film of NiSb₂(010) on Ge₂As₂Te₅(0001) by ML-r²SCAN+rVV10 with HSE06 band edges (remark: this method failed a lab check) => n-SBH 0.18 eV
Ga₂AsP(110)/ScSe interface by ML-r2SCAN meta-GGA => energy per unit interface area 0.16 J/m²
monoclinic Ga₁₂Mn₃Ho₄Nd₈N₂₄ (C2/m) by ML-r2SCAN meta-GGA => heat of formation -1.10 eV/atom
Hg₀.₂₅Zn₀.₇₅S₀.₅₆₂₅Se₀.₄₃₇₅/CdSe heterostructure on ZnSe(001) by ML-HSE06+SOC (remark: this method failed a lab check) => valence band discontinuity ΔEv (positive if higher in Hg₀.₂₅Zn₀.₇₅S₀.₅₆₂₅Se₀.₄₃₇₅) -0.32 eV
rhombohedral Ga₁₁Sc₃Rb₁₂O₂₆ (R3) by ML-r2SCAN meta-GGA => bulk modulus 70 GPa
orthorhombic CuMg₃Ca (Cmmm) by ML-r2SCAN meta-GGA => shear modulus 20.6 GPa
AlInN₂(010) [wurtzite (10-10)]/CaO(100) by ML-r²SCAN+rVV10 (remark: this method failed a lab check) => work per unit area to separate the interface into two free surfaces 0.99 J/m²
Fm-3m TiN(100) on Pnma Mg2SiO4(100) by ML-r²SCAN+rVV10 with HSE06 band edges (remark: this method failed a lab check) => n-SBH 2.16 eV
tetragonal AlZnPt₂ (P4/mmm) by ML-r2SCAN meta-GGA => estimated energy band gap 0.00 eV
cubic SnMgPd (F4̄3m), (110) face by ML-r2SCAN meta-GGA => WF 4.20 eV
triclinic BiSbSeS₂ (P1) by ML-HSE06 hybrid DFT => estimated energy band gap 1.43 eV
triclinic FeLi₂Cs₂O₄ (P1̄) by ML-HSE06 hybrid DFT => estimated energy band gap 2.51 eV
film of Bi(0001) on valentinite-type Sb₂O₃(100) by ML-r²SCAN+rVV10 with HSE06 band edges => n-SBH 1.35 eV
rhombohedral TmOBr (R3̄m), (101̄4) face, from the bulk band edges by ML-r2SCAN meta-GGA (remark: 4f levels left out) => E_vac − E_VBM 6.81 eV
3C-SiC(100)/Ta₂AlC interface by ML-r2SCAN meta-GGA => energy per unit interface area 1.53 J/m²
film of Hf₅Ge₃(101̄0) on MgSb₂O₆(100), coincidence cell 2 by ML-r²SCAN+rVV10 with HSE06 band edges (remark: this method failed a lab check) => n-SBH -0.37 eV